Surrogate-model predictions

Within ML-HSE06, the 1NN complex of a single N atom replacing O with the N_O substitutional defect in monoclinic HfO2 is found to have a binding energy (positive if they attract) (N_O(0) + N_O(+2) → N_O–N_O(+2)) of 3.17 eV.